All values below are estimates from a machine-learned model of what the named method would give, not calculations or measurements. Some random noise has been added.

For an interface between VGe2 (CrSi2 type) and Ge(110) containing As occupying one Ge site (remark: an idealized interface), the estimated r2SCAN interfacial segregation energy (energy at the preferred interface site, taking the semiconductor interior as zero) is -1.5 eV.
The estimated r2SCAN prediction for the best-site segregation energy of an extra W atom between lattice sites at the interface that Si(110) forms with Ca5Ge3 (remark: an idealized interface) is -1.5 eV.
Entry for the Au interstitial at the plane of contact between Y3Si5 and Ge(110) (remark: an idealized interface): estimated r2SCAN interfacial segregation energy = -3.8 eV.
With estimated r2SCAN, the energy of segregation (dopant at the optimal interface site minus dopant in the semiconductor) for Co at an interstitial site at the buried interface of BaGe6-covered Si(110) (remark: an idealized interface) is -1.3 eV.
Going by estimated r2SCAN, the bulk-to-interface transfer energy (dopant energy at the best interface site minus that in the semiconductor) for an interstitial Nb atom placed at the Re (hcp)-on-Si(100) interface (remark: an idealized interface) should be about -1.27 eV.
With the estimated r2SCAN functional, the interface segregation energy (lowest-energy interface site minus semiconductor bulk site) for the Se-on-Si substitution at an interface site in the TaGe2/Si(100) stack (remark: an idealized interface) works out to -2.02 eV.
Next is Bi substituting for Si at the interface of Hf2Cu (relaxed from COD 1524980) on Si(110) (remark: an idealized interface), where estimated r2SCAN puts the interfacial segregation energy (energy at the preferred interface site, taking the semiconductor interior as zero) at -1.3 eV.
The predicted segregation energy (minimum dopant energy over interface sites minus its energy within the semiconductor) for the N interstitial at the boundary between Si(110) and a film of Ca5Ge3 (relaxed from COD 1525750) (remark: an idealized interface), using estimated r2SCAN, is -2.5 eV.
Within estimated r2SCAN, the interfacial dopant segregation energy for Al at an interstitial site placed at the ZrIr2-on-SiGe(100) interface (remark: an idealized interface) comes to -3.8 eV.
Modelling the Ta interstitial at the buried interface of ScPd2Ga-covered Si(100) (remark: an idealized interface) with estimated r2SCAN, one finds that the segregation energy (negative when the best interface site is more stable than a site inside the semiconductor) is -2.0 eV.
The estimated r2SCAN result for the interfacial segregation energy of a single Mo interstitial sitting between the Mo film and the Si(100) surface (remark: an idealized interface) is -2.9 eV.
Estimated r2SCAN | substitutional As at the interface of Si(111) with an overlayer of Ni3Sn4 (remark: an idealized interface) | segregation energy (negative when the best interface site is more stable than a site inside the semiconductor) | -0.65 eV
If estimated r2SCAN is used for the W/Ge(100) interface with substitutional Zn on the Ge site (remark: an idealized interface), the resulting segregation energy (final minus initial energy as the dopant leaves the semiconductor interior for the best interface site) is -0.5 eV.
The estimated r2SCAN value of the segregation energy for N on the Si sublattice at the interface between ScPd2Ga and Si(100) (remark: an idealized interface) is -2.59 eV.
For interstitial Au at the junction of a-TiO2 and Si(100) (remark: an idealized interface; a learned potential made the glass), estimated r2SCAN gives the segregation energy per dopant atom as -1.74 eV.
Question: For Zn substituting for Si at the NbSn2/SiGe(110) interface (remark: an idealized interface), what is the dopant segregation energy (best interface site relative to the semiconductor interior, negative if the interface is preferred) in estimated r2SCAN? Answer: -1.2 eV.
If you need the best-site segregation energy (interface minus semiconductor interior) for the Au_i defect located at the Ge(100)/Sn boundary (remark: an idealized interface), estimated r2SCAN gives -2.8 eV.
Modelling a single Be atom replacing Ge sitting between the Ag film and the Ge(100) surface (remark: an idealized interface) with estimated r2SCAN, one finds that the bulk-to-interface transfer energy (dopant energy at the best interface site minus that in the semiconductor) is about -0.7 eV.
